Values estimated by a neural network for real and hypothetical materials.

ML-DFT-HSE06 run on Ba7Zr(BO3)6 (R-3), Nb-on-Zr substitution (NbZr) (remark: further charges may be stable) finished: trap level Et − Ev (+/0) = 3.1 eV
ML-DFT-HSE06 run on YMo2SbO9 (C2/c), Zr on Y's site (remark: further charges may be stable) finished: trap level Et − Ev (+/0) = 3.2 eV
ML-DD-RSH-CAM run on Be2C (Fm-3m), N-on-C substitution (NC) (remark: further charges may be stable) finished: trap level Et − Ev (+/0) = 2.1 eV
ML-r2SCAN with HSE06 band edges run on Ca2YSbO6 (P21/c), Si-on-Sb substitution (SiSb) (remark: further charges may be stable) finished: trap level Et − Ev (+/0) = 1.4 eV
ML-DFT-HSE06 run on SrY2O4 (Cmcm), Co-on-Sr substitution (CoSr) (remark: further charges may be stable) finished: trap level Et − Ev (+/0) = 1.5 eV
ML-DFT-HSE06 run on CsRbNpO4 (I4mm), F-on-O substitution (FO) (remark: further charges may be stable) finished: trap level Et − Ev (+/0) = 2.0 eV
ML-DD-RSH-CAM run on Zn3BeTe4 (I-42m), Zn on the Te site (ZnTe) (remark: further charges may be stable) finished: trap level Et − Ev (+/0) = 1.2 eV
ML-DFT-HSE06 run on Cu4SnP10 (R3m), S-on-P substitution (SP) (remark: further charges may be stable) finished: trap level Et − Ev (+/0) = 1.0 eV